tetragonal WNi4Pt5 (space group #123); ML-r2SCAN; shear modulus: 104 GPa
rhombohedral CaIn4Sn10Te3Se17 (space group #160); ML-r2SCAN+rVV10; shear modulus: 13.4 GPa
Ba3Bi2CoO9 (space group P-3m1); ML-r2SCAN; shear modulus: 72 GPa
trigonal Ag7Sr6As2 (space group #164); ML-r2SCAN; shear modulus: 18.4 GPa
cubic ScVPtIr (space group #216); ML-r2SCAN; shear modulus: 41.0 GPa
triclinic Gd2W4O15 (space group #2); ML-r2SCAN; shear modulus: 32.5 GPa
trigonal Sc12CoNi4Sn2Ir10 (space group #164); ML-r2SCAN; shear modulus: 69 GPa
monoclinic PPt2S3 (space group #4); ML-r2SCAN+rVV10; shear modulus: 46.8 GPa
rhombohedral Ti3Hf10C13 (space group #166); ML-r2SCAN; shear modulus: 188 GPa
orthorhombic Ni(SH)Br (space group #31); ML-r2SCAN+rVV10; shear modulus: 25.4 GPa
monoclinic Ce2Sc2GeH4Se2 (space group #7); ML-PBEsol; shear modulus: 50 GPa
Y10Hf3Te2S11 (space group I4/mmm); ML-r2SCAN; shear modulus: 46.1 GPa